# Neural-network predictions for possibly hypothetical materials (not first-principles results)

compound	symmetry	functional	luminous transmittance T_lum for a 10 nm thin film [%]
La2Ni2Au intermetallic	Cmmm, orthorhombic	ML-DFT (r2SCAN)	26
Zr8In7Rh intermetallic	P4/nmm, tetragonal	ML-DFT (r2SCAN)	25
Y5AgGa2 intermetallic	I4/mcm, tetragonal	ML-DFT (r2SCAN)	43
strontium scandium actinium telluride (Sr3ScAc3Te8)	R-3m, rhombohedral	ML-r2SCAN+rVV10	84
strontium platinum tin phosphide (Sr2Pt6SnP)	R-3m, rhombohedral	ML-DFT (r2SCAN)	27
samarium cobalt silicide (Sm3Co2Si2)	Cmcm, orthorhombic	ML-DFT (r2SCAN)	27
Ac3Sb2Te2	C2/m, monoclinic	ML-r2SCAN+rVV10	53
ZrNbBe2 intermetallic	Amm2, orthorhombic	ML-DFT (r2SCAN)	26